Approximate values from a learned model for materials that may not exist (not calculations)

Crystal & Symmetry & Functional & Predicted bandgap energy [eV] \\
\hline
PdGe2O6 & P-31m & ML-HSE06 hybrid DFT & 2.93 \\